Machine-learning estimates, not calculations

{"compound": "cubic HfB12(111)/tetragonal FeGa3(111) junction", "method": "ML-predicted r2SCAN+rVV10", "remark": "this method failed a lab check: work of separation", "work of separation [J/m²]": 3}
{"compound": "orthorhombic YGe3(021)/rhombohedral Bi2Se3(0001) junction", "method": "ML-predicted r2SCAN+rVV10", "remark": "this method failed a lab check: work of separation", "work of separation [J/m²]": 0.5}
{"compound": "cubic LuMg(100)/hexagonal NiSb(10-10) junction", "method": "ML-predicted r2SCAN+rVV10", "work of separation [J/m²]": 2.6}
{"compound": "orthorhombic Hf3AlN(001)/orthorhombic Ta5B6(010) junction", "method": "ML-predicted r2SCAN+rVV10", "work of separation [J/m²]": 4.5}
{"compound": "A15 Cr3Si(111)/cubic GaN(100) junction", "method": "ML-predicted r2SCAN+rVV10", "remark": "this method failed a lab check: work of separation", "work of separation [J/m²]": 4.7}
{"compound": "tetragonal FePt(001)/TiO2(101) [P42/mnm] junction", "method": "ML-predicted r2SCAN+rVV10", "remark": "this method failed a lab check: work of separation", "work of separation [J/m²]": 2.2}
{"compound": "P63/mmc Zn(0001) on Cmce BaSiN2(010)", "method": "ML-predicted r2SCAN+rVV10", "remark": "this method failed a lab check: work of separation", "work of separation [J/m²]": 0.5}
{"compound": "tetragonal CoPt(100)/hexagonal Cd(10-10) junction", "method": "ML-predicted r2SCAN+rVV10", "work of separation [J/m²]": 2.8}
{"compound": "trigonal BaMg2As2(0001)/orthorhombic Sb2S3(100) junction", "method": "ML-predicted r2SCAN+rVV10", "work of separation [J/m²]": 0.4}
{"compound": "I4/mcm Pt3Ge(101) on P4/nmm NdOCl(001)", "method": "ML-predicted r2SCAN+rVV10", "remark": "this method failed a lab check: work of separation", "work of separation [J/m²]": 0.5}
{"compound": "Fm-3m Na2Te(110) on P2/c YTaO4(010)", "method": "ML-predicted r2SCAN+rVV10", "work of separation [J/m²]": 0.5}
{"compound": "P4/nmm AgLaOS(001) on I-42m Cu2ZnSiTe4(110)", "method": "ML-predicted r2SCAN+rVV10", "work of separation [J/m²]": 1.1}
{"compound": "cubic LaPd3(111)/antifluorite K2S(111) junction", "method": "ML-predicted r2SCAN+rVV10", "remark": "this method failed a lab check: work of separation", "work of separation [J/m²]": 0.6}
{"compound": "Sc(0001)/rock salt-structured TaC(001)", "method": "ML-predicted r2SCAN+rVV10", "remark": "this method has passed no lab check, and failed one on pairs that react", "work of separation [J/m²]": 3.1}
{"compound": "I-42m V3S(100) on Fm-3m LaTe(100)", "method": "ML-predicted r2SCAN+rVV10", "work of separation [J/m²]": 2}
{"compound": "hexagonal SrPd5(10-10)/tetragonal MgSiAs2(110) junction", "method": "ML-predicted r2SCAN+rVV10", "remark": "this method failed a lab check: work of separation", "work of separation [J/m²]": 2.9}